Machine-learning estimates, not calculations

ML-predicted HSE06 gives the complex formed by Be on the Ga site and the O self-interstitial in IGZO (P2/m) (alloy with ordered site occupancy) (remark: shallow levels aren't counted) a (0/−) charge transition level above the VBM of 1.47 eV. estimated HSE06 predicts that Fe on Si's site next to interstitial Fe in alpha-quartz SiO2 (P3221) has a pair binding energy for Fe_Si[−] + Fe_i[−] → (Fe_Si-Fe_i)[2−] (positive if bound) of 0.48 eV. ML-HSE06 predicts that Sb on In's site next to interstitial C in zinc-blende InP (F-43m) (remark: shallow levels aren't counted) has a (2+/+) charge transition level above the VBM of 0.42 eV. ML-estimated HSE06 gives Si on Cd's site next to interstitial H in zinc-blende CdTe (F-43m) a pair binding energy for neutral defects (positive if bound) of 1.35 eV. surrogate HSE06 predicts that the complex formed by Cd on the Al site and S on the N site in aluminum nitride has a pair binding energy for Cd_Al[0] + S_N[+] → (Cd_Al-S_N)[+] (positive if bound) of 0.26 eV. ML-estimated HSE06 gives the complex formed by Ga on the Ti site and Cr at an interstitial site in rutile titanium dioxide (remark: shallow levels aren't counted) a (2+/+) charge transition level above the VBM of 1.75 eV. ML-predicted HSE06 predicts that Pd_i diffusion in lithium tantalate (R3c) (rhombohedral, +1 charge state) has a migration barrier of 1.3 eV. estimated r²SCAN gives Y migration by the interstitial mechanism in Al2O3 (R-3c) (corundum, charge +3) a migration barrier of 3.83 eV. ML-HSE06 predicts that the complex formed by Co at a substitutional site and P at a substitutional site in silicon (remark: shallow levels aren't counted) has a (+/0) charge transition level above the VBM of 0.3 eV. ML-HSE06 gives the complex formed by Se on the As site and Ti on the B site in c-boron arsenide a pair binding energy for Se_As[+] + Ti_B[0] → (Se_As-Ti_B)[+] (positive if bound) of 0.48 eV. surrogate HSE06 predicts that the complex formed by Cd on the Hf site and Sn on the Hf site in hafnium silicate (I41/amd) has a pair binding energy for Cd_Hf[+] + Sn_Hf[0] → (Cd_Hf-Sn_Hf)[+] (positive if bound) of 0.12 eV. ML-estimated HSE06 gives the complex formed by In on the Sc site and N on the O site in cubic scandium oxide (remark: shallow levels aren't counted) a (0/−) charge transition level above the VBM of 2.14 eV. ML-HSE06 gives the complex formed by Hf on the Ga site and Cu at an interstitial site in gallium arsenide a pair binding energy for Hf_Ga[+] + Cu_i[+] → (Hf_Ga-Cu_i)[2+] (positive if bound) of -0.13 eV. ML-HSE06 gives As on C's site next to C on Si's site in 4H-SiC (P63mc) a pair binding energy for As_C[+] + C_Si[0] + e⁻ → (As_C-C_Si)[0] (positive if bound) of 1.37 eV. ML-predicted HSE06 gives the complex formed by P on the La site and Sr on the La site in rhombohedral perovskite lanthanum aluminate a pair binding energy for P_La[2+] + Sr_La[−] → (P_La-Sr_La)[+] (positive if bound) of 0.45 eV. surrogate HSE06 predicts that the complex formed by Ca on the Ga site and a vacant P site in gallium phosphide has a pair binding energy for neutral defects (positive if bound) of 2.67 eV.